Estimated by a model fitted to DFT

## monoclinic ZrO<sub>2</sub> (space group P2<sub>1</sub>/c), N interstitial paired with Hf at the Zr position
ML-HSE06 results
remark: shallow levels aren't counted
transition level above valence band (+3/+2): 1.07 eV

## Cd1 Te1, Ge at the Cd position paired with Br at the Te position
ML-HSE06 results
binding energy (positive if they attract) (Br_Te(+1) + Ge_Cd(+2) → Br_Te–Ge_Cd(+3)): -0.68 eV

## zinc-blende AlAs (space group F-43m), interstitial F next to interstitial Na
surrogate HSE06 results
remark: shallow levels aren't counted
transition level above valence band (+2/0): 0.2 eV

## diamond cubic Si (space group Fd-3m), In on Si's site next to Zn on Si's site
ML-HSE06 results
binding energy (positive if they attract) (In_Si(-1) + Zn_Si(0) → In_Si–Zn_Si(-1)): 1.09 eV

## SiC (space group P63mc), In migration by the vacancy mechanism, 4H, on Si's site, paired with a vacancy of Si, charge 0
ML-r²SCAN results
migration barrier: 5.57 eV

## h-BN (space group P63/mmc), Li on B's site next to interstitial Ni
ML-predicted HSE06 results
remark: shallow levels aren't counted
transition level above valence band (-1/-2): 5.05 eV

## O4 Si1 Zr1 (space group I4<sub>1</sub>/amd), Ti at the Si position paired with C at the Zr position
surrogate HSE06 results
remark: shallow levels aren't counted
transition level above valence band (-3/-4): 6.03 eV

## 2H-MoS2 (space group P63/mmc), Sb on Mo's site next to Se on S's site
estimated HSE06 results
binding energy (positive if they attract) (Sb_Mo(-1) + Se_S(0) → Sb_Mo–Se_S(-1)): -0.06 eV

## monoclinic HfO<sub>2</sub>, Te at the O position paired with Ba at the Hf position
ML-estimated HSE06 results
binding energy (positive if they attract) (Ba_Hf(0) + Te_O(+4) → Ba_Hf–Te_O(+4)): 3.94 eV

## α-Al<sub>2</sub>O<sub>3</sub> (space group R-3c), Ga at the Al position paired with B at the Al position
ML-estimated HSE06 results
remark: shallow levels aren't counted
transition level above valence band (0/-2): 7.02 eV

## Ge (space group Fd-3m), Cd migration by the vacancy mechanism, diamond-cubic, on Ge's site, paired with a vacancy of Ge, charge +2
surrogate HSE06 results
migration barrier: 1.18 eV

## β-Si<sub>3</sub>N<sub>4</sub> (space group P6<sub>3</sub>/m), vacant N site paired with Ba at the Si position
ML-HSE06 results
remark: shallow levels aren't counted
transition level above valence band (+1/-1): 1.78 eV

## Ga1 N1, P at the Ga position paired with La at the Ga position
ML-predicted HSE06 results
binding energy (positive if they attract) (La_Ga(0) + P_Ga(0) → La_Ga–P_Ga(0)): 0.67 eV

## F1 O1 Y1 (space group R-3m), Si diffusing interstitially, rhombohedral, charge state -2
ML-predicted HSE06 results
migration barrier: 1.56 eV

## In1 P1, Ga at the P position paired with B at the In position
ML-HSE06 results
binding energy (positive if they attract) (between neutral defects): 0.68 eV

## cubic diamond (C), Si substitutional paired with a B substitutional
surrogate HSE06 results
binding energy (positive if they attract) (between neutral defects): 0.29 eV

## Al1 N1, vacant Al site paired with Si at the N position
ML-estimated HSE06 results
binding energy (positive if they attract) (Si_N(+3) + v_Al(+1) → Si_N–v_Al(+4)): 7.89 eV

## ordered Hf<sub>0.5</sub>Zr<sub>0.5</sub>O<sub>2</sub> (space group Pc), W at the Hf position paired with Lu at the Hf position, an ordered alloy
surrogate HSE06 results
binding energy (positive if they attract) (Lu_Hf(-1) + W_Hf(+2) → Lu_Hf–W_Hf(+1)): 0.42 eV

## cubic Sc<sub>2</sub>O<sub>3</sub>, Zr at the Sc position paired with Ti at the Sc position
ML-HSE06 results
remark: shallow levels aren't counted
transition level above valence band (+1/0): 4.63 eV

## Ga1 In1 O4 Zn1 (space group P2/m), Ca at the In position paired with Ba at the Ga position, an ordered alloy
surrogate HSE06 results
binding energy (positive if they attract) (Ba_Ga(0) + Ca_In(-1) → Ba_Ga–Ca_In(-1)): 0.24 eV

## CoSi2 (space group Fm-3m), S migration by the vacancy mechanism, fluorite-type, on Si's site, paired with a vacancy of Si
ML-predicted r²SCAN results
migration barrier: 1.99 eV

## α-quartz SiO<sub>2</sub>, I at the O position paired with C at the O position
ML-HSE06 results
remark: shallow levels aren't counted
transition level above valence band (0/-1): 4.68 eV

## bromellite (BeO), Na at the Be position paired with Hf at the Be position
surrogate HSE06 results
binding energy (positive if they attract) (Hf_Be(+1) + Na_Be(-1) → Hf_Be–Na_Be(0)): 0.92 eV

## ZrN (space group Fm-3m), S migration by the vacancy mechanism, rock-salt, on N's site, paired with a vacancy of N
ML-estimated r²SCAN results
migration barrier: 3.92 eV

## monoclinic Ga<sub>2</sub>O<sub>3</sub>, Mo at the Ga position paired with In at the Ga position
surrogate HSE06 results
binding energy (positive if they attract) (Fermi level at mid-gap): -0.01 eV

## O3 Y2 (space group Ia-3), P diffusing interstitially, bixbyite, charge state +5
surrogate r²SCAN results
migration barrier: 2.6 eV

## O1 Zn1, In at the Zn position paired with Hf at the Zn position
ML-HSE06 results
binding energy (positive if they attract) (Hf_Zn(+2) + In_Zn(+1) → Hf_Zn–In_Zn(+3)): -0.87 eV

## bixbyite In<sub>2</sub>O<sub>3</sub>, vacant O site paired with K at the In position
estimated HSE06 results
binding energy (positive if they attract) (K_In(-2) + v_O(+2) → K_In–v_O(0)): 2.24 eV

## Mg1 O1, diffusion of the K<sub>Mg</sub>-Va<sub>Mg</sub> complex, charge state -3
estimated r²SCAN results
migration barrier: 2.45 eV

## rutile SnO2 (space group P42/mnm), B on Sn's site next to Y on Sn's site
ML-HSE06 results
binding energy (positive if they attract) (Fermi level at the valence band's top): 1.2 eV

## rhombohedral LaAlO<sub>3</sub>, O self-interstitial paired with B at the La position
ML-estimated HSE06 results
remark: shallow levels aren't counted
transition level above valence band (+2/+1): 0.74 eV

## sinoite (Si<sub>2</sub>N<sub>2</sub>O), K interstitial paired with Mo at the Si position
ML-predicted HSE06 results
binding energy (positive if they attract) (Mo_Si(0) + K_i(+1) → Mo_Si–K_i(+1)): 0.41 eV